Predictions of a model fitted to DFT.

CuGe₂Te₄ [P4̄2m] by ML-r2SCAN meta-GGA => Poisson's ratio 0.333
(001)-oriented LiCu₂PSe₄ surface [P2₁] by ML-r2SCAN meta-GGA => estimated forbidden gap width at the crystal surface 1.02 eV
potassium dysprosium selenide (KDySe₂) [P3̄c1] by ML-optB86b-vdW => volume per atom 28.5 Å³ per atom
La4Ga3 [R-3] by ML-r2SCAN meta-GGA => bare intraband plasma frequency ħω_p 2.02 eV
niobium tantalum antimonide (Nb₃Ta₃Sb₂) [R32] by ML-r2SCAN meta-GGA => lowest plasma frequency ω_p 2.29 eV
potassium iron oxide (K₆Fe₂O₅) [Cm] by ML-HSE06 hybrid DFT => highest magnetic moment on any atom 3.29 Bohr magnetons
PuHgH₂Br₇Cl [P2₁] by ML-r2SCAN+rVV10 => splitting between the top valence band and the next same-spin band 0.016 eV
La6Zn9Ag2Pd [P2/m] by ML-r2SCAN meta-GGA => bare intraband plasma frequency ħω_p 2.99 eV
intermetallic CoAl₃ [P4₂/mnm] by ML-r2SCAN meta-GGA => λ at the reflectance dip 571 nm
Mg₂SeS [Pmmn], at T = 300 K by ML-r2SCAN meta-GGA => percent of lattice heat conduction due to interband phonon tunneling 5.1
(C₆H₈N₄)Br₂ [P2₁] by ML-r2SCAN+rVV10 => formation energy with SOC -0.14 eV atom⁻¹
chromium aluminum gallium nitride (Cr₄AlGaN₂) [P6̄m2] by ML-r2SCAN meta-GGA => ratio of bulk modulus to shear modulus 1.257